{"formula": "triclinic Zr2TiO6", "sg": "P-1", "case": "(02-1) facet, from the bulk band edges", "xc": "ML-r²SCAN", "ionization potential [eV]": 7.30}
{"formula": "amorphous Al31.6La11.7O40.3N16.4", "xc": "ML-r²SCAN", "remark": "a learned potential made the glass", "static dielectric constant ε0": 14.4}
{"formula": "trigonal Cr10O3N15", "sg": "P3m1", "xc": "ML-HSE", "formation enthalpy [eV/atom]": -0.58}
{"formula": "junction between PbGe0.75Ti0.25O3 and BiGaO3, coherently strained to (001)-oriented SrTiO3", "xc": "an ML model of a dielectric-dependent hybrid+SOC", "remark": "this method failed a lab check", "valence band offset Ev(PbTi0.25Ge0.75O3) − Ev(BiGaO3) [eV]": -0.04}
{"formula": "Zn", "sg": "P63/mmc", "case": "dilute Ir solute", "xc": "ML-r²SCAN", "ΔH_sol (elemental solute reference) [eV]": -0.48}
{"formula": "tetragonal Sc2TaRh5B2", "sg": "P4/mbm", "xc": "ML-r²SCAN", "free-carrier plasma frequency [eV]": 3.89}
{"formula": "Si0.375Ge0.625/Si0.71875Ge0.28125 on Ge(001)", "xc": "ML-HSE06+SOC", "remark": "this method failed a lab check", "conduction band offset Ec(Si0.71875Ge0.28125) − Ec(Si0.375Ge0.625) [eV]": -0.34}
{"formula": "Ge0.875Sn0.125/Si0.75Ge0.25 on Si(001)", "xc": "ML-HSE06+SOC", "remark": "this method failed a lab check", "valence band offset Ev(Ge0.875Sn0.125) − Ev(Si0.75Ge0.25) [eV]": 1.05}